Estimated by a model fitted to DFT

We ran ML-estimated r2SCAN+rVV10 on α-W(100) on CsCuO(010) (remark: this method failed a lab check: work of separation) and found that its work of separation (WoS) is 0.56 J/m^2.